Rough figures, taken from calculations and perturbed at random

α-Al2O3 (R-3c), Ca replacing an Al atom paired with substitutional Ti on the Al sublattice | approximate HSE06 | binding energy for Ca_Al(-1) + Ti_Al(0) → Ca_Al–Ti_Al(-1) 0.15 eV
HfO2 (Pca21), F_O bound to a nearest-neighbour O vacancy carrying total charge +3, polar orthorhombic | approximate HSE06 (remark: The guest and the vacancy have formal charges of one sign, so they may repel, and be kept together only by the definition) | diffusion barrier (along [0 0 1]) 0.11 eV